Estimates for ideal, clean interfaces

Calculations on Pb(001) on C(111) (diamond structure) with ML-r2SCAN+rVV10 (remark: this method failed its lab check) yield an ideal work of separation (W_sep) of 0.52 J/m².
With ML-r2SCAN+rVV10, we obtain for Fm-3m thorium mononitride (100) on Pm-3m Ba3SnO (100) a separation work of 1.25 J/m².